Values estimated by a neural network (not first-principles results):

When Er at the Ba position (ErBa) in orthorhombic BaZnGeSe4 [Ama2] is calculated with ML-DD-RSH-CAM (remark: further charges may be stable; 4f levels left out), the (+1/0) level's depth below the conduction band minimum is 0.5 eV.
We ran ML-HSE06 hybrid DFT on Rh on Zn's site in ZnRh2O4 [Fd-3m] (remark: further charges may be stable) and found that its (+1/0) level's depth below the conduction band minimum is 1.9 eV.